| compound | functional | remark | eWF [eV] |
|---|---|---|---|
| interface between Zr3Mg and a-HfO2 | ML-r2SCAN | a learned potential made the glass; this method failed a lab check | 3.4 |
| interface between BaCr and a-ZrO2 | ML-r2SCAN | a learned potential made the glass; this method failed a lab check | 3.6 |
| interface between Lu3Ag and a-HfO2 | ML-r2SCAN | a learned potential made the glass; this method failed a lab check | 3.3 |
| interface between largely disordered ScTc and a-ZrO2 | ML-r2SCAN | a learned potential made the glass; this method failed a lab check | 3.5 |